A fitted model's guesses for known or invented materials.

With ML-r2SCAN, we obtain for the (001) surface of CsBI4 in Pnma an ionization energy of 6.3 eV.
Calculations on CaLa4Y7Mg12 in P3m1 with ML-r2SCAN yield a predicted bandgap energy of 0.0 eV.
Calculations on a face-centered cubic Al (100)/trigonal SrMg2Bi2 (0001) stack with ML-r2SCAN+rVV10 (remark: this method failed a lab check) yield a W_sep of 0.9 J/m^2.
Calculations on melt-quenched amorphous 54SiO2–35GeO2–11ZrO2 (mol%) with ML-r2SCAN (remark: a learned potential made the glass) yield an εs of 5.3.
With ML-r2SCAN+rVV10, we obtain for Zn3Ge2Te5 in R3m a G of 24 GPa.
With ML-HSE06+D3, we obtain for ordered Zn0.5Cd0.5Se in R3m (remark: without LO-TO splitting) a highest-frequency Γ mode without LO–TO splitting of 221 cm-1.
Calculations on LiCaF3 in Pm-3m with ML-r2SCAN yield an effective mass of electrons of 0.6 m₀.
Calculations on melt-quenched amorphous 28.2B2O3–46.2SiO2–25.6HfO2 (mol%) with ML-r2SCAN+rVV10 (remark: a learned potential made the glass) yield a formation energy E_f of -2.9 eV atom⁻¹.
Calculations on a dilute Fe solute in Ti in P63/mmc with ML-r2SCAN yield a solution enthalpy referenced to the pure solute element of 0.6 eV.
With ML-LDA, we obtain for the (001) surface of GdZnSn2 in P4/nmm a work function φ of 4.5 eV.
With ML-r2SCAN, we obtain for K2MgHF3 in I-4m2 an effective mass of electrons of 1.0 m₀.
Calculations on Ir(111) on Y2O3(110) (bixbyite structure) with ML-r2SCAN+rVV10 with HSE06 band edges yield an electron injection barrier of 2.9 eV.
With ML-r2SCAN+rVV10, we obtain for the (331) surface of PbGe in F-43m an E_surf of 0.7 J/m^2.
Calculations on Zr2Ru4Pt5W in P4mm with ML-r2SCAN yield a G of 131 GPa.
With ML-RPBE, we obtain for the (01-18) surface of ScMn16Nb3Pt4 in R3m a DFT-RPBE CH3 adsorption energy of 0.1 eV.
Calculations on amorphous As32Se63S5 with ML-r2SCAN (remark: a learned potential made the glass) yield an εs of 11.